CaSc5Al4 in P4/mmm, #123; ML-DFT-r2SCAN; visible light transmission (VLT) through a 10 nm film 23.4 %
Sr7Al2Ga3Ge9Au12 in P-4m2, #115; ML-DFT-r2SCAN; visible light transmission (VLT) through a 10 nm film 32.0 %